Estimated by a model fitted to DFT

| Compound | Symmetry | Case | Functional | Remark | (2+/0) level relative to the valence band maximum [eV] |
|---|---|---|---|---|---|
| polar orthorhombic HfO₂ | Pca2₁ | substitutional Sr impurity at the Hf site next to interstitial Be | ML-predicted HSE06 | shallow levels aren't counted | 0.83 |